Estimates for ideal, clean interfaces

cubic Mo₃Ga(111) deposited on hexagonal molybdenum ditelluride (0001) was studied in surrogate r2SCAN+rVV10 (remark: this method failed a lab check: work of separation), where its W_sep equals 1.5 J/m2.
Within surrogate r2SCAN+rVV10, cubic iridium(100) deposited on orthorhombic ditungsten carbide (010) is found to have a W_sep of 6 J/m2.
orthorhombic TaNi₃(010) deposited on rhombohedral RbHoS₂(0001) was studied in surrogate r2SCAN+rVV10 (remark: this method failed a lab check: work of separation), where its W_sep equals 0.5 J/m2.
Within surrogate r2SCAN+rVV10, CsCl-type PrCd(110) deposited on orthorhombic Ge₂ON₂(110) (remark: this method failed a lab check: work of separation) is found to have a W_sep of 2.5 J/m2.
P213 ZrOS(110) on Cmce KO(110) was studied in surrogate r2SCAN+rVV10, where its W_sep equals 0.9 J/m2.
P-3m1 TiSe2(0001) on I-42d AgInTe2(110) was studied in surrogate r2SCAN+rVV10 (remark: this method failed a lab check: work of separation), where its W_sep equals 0.2 J/m2.
Within surrogate r2SCAN+rVV10, tantalum nitride (101̄0) (P6̄m2) deposited on silica(100) (P4₁2₁2) (remark: this method failed a lab check: work of separation) is found to have a W_sep of 1.9 J/m2.
Pm-3m TiTc(110) on I41md TaAs(103) was studied in surrogate r2SCAN+rVV10, where its W_sep equals 3.7 J/m2.
potassium(110) bonded to orthorhombic perovskite-structured sodium tantalate (010) was studied in surrogate r2SCAN+rVV10 (remark: this method failed a lab check: a work of adhesion's change between two substrates), where its W_sep equals 0.7 J/m2.
Within surrogate r2SCAN+rVV10, cubic MgPd(100) deposited on tetragonal zirconium silicon sulfide (001) is found to have a W_sep of 1.5 J/m2.
cubic rubidium iodide (110) deposited on cubic potassium bromide (110) was studied in surrogate r2SCAN+rVV10, where its W_sep equals 0.2 J/m2.
I4/mcm Ba3SiO5(001) on Cmcm Gd3NbO7(010) was studied in surrogate r2SCAN+rVV10, where its W_sep equals 1.7 J/m2.
Within surrogate r2SCAN+rVV10, cubic cobalt monosilicide (100) deposited on cubic MgAg(100) is found to have a W_sep of 2.3 J/m2.
cubic hafnium nitride (100) deposited on tetragonal CuAu(001) was studied in surrogate r2SCAN+rVV10, where its W_sep equals 2.6 J/m2.
Within surrogate r2SCAN+rVV10, rhombohedral Zr₃O(101̄1) deposited on columbite calcium metaniobate (100) (remark: this method failed a lab check: work of separation) is found to have a W_sep of 1.9 J/m2.
monoclinic bismuth oxide (101̄) deposited on tetragonal barium molybdate (112) was studied in surrogate r2SCAN+rVV10, where its W_sep equals 0.4 J/m2.
Within surrogate r2SCAN+rVV10, rutile iridium oxide (100) deposited on tetragonal hafnium dihydride (101) is found to have a W_sep of 4.7 J/m2.
Within surrogate r2SCAN+rVV10, hexagonal tungsten diboride (0001) deposited on trigonal beryllium fluoride (101̄0) (remark: this method failed a lab check: work of separation) is found to have a W_sep of 1.1 J/m2.
Within surrogate r2SCAN+rVV10, Fd-3m LiGa(111) on Pm-3m YPt3(111) is found to have a W_sep of 2.1 J/m2.
Cmcm TaB(111) on Pnma YF3(010) was studied in surrogate r2SCAN+rVV10 (remark: this method failed a lab check: work of separation), where its W_sep equals 0.8 J/m2.
Within surrogate r2SCAN+rVV10, CrB-type tantalum monoboride (111) deposited on cubic cobalt disilicide (110) is found to have a W_sep of 3.9 J/m2.
calcium(001) bonded to germanium dioxide (0001) (quartz type) was studied in surrogate r2SCAN+rVV10 (remark: this method failed a lab check: a work of adhesion's change between two substrates), where its W_sep equals 2.4 J/m2.
Within surrogate r2SCAN+rVV10, cubic AuZn(100) deposited on rock-salt terbium arsenide (100) is found to have a W_sep of 1.5 J/m2.
tetragonal BaNb₄O₆(001) deposited on cubic germanium(111) was studied in surrogate r2SCAN+rVV10 (remark: this method failed a lab check: work of separation), where its W_sep equals 1.1 J/m2.